* HoRbTe3Zn (Cmcm): ML-r2SCAN and r2SCAN+rVV10 static relative permittivity 11.7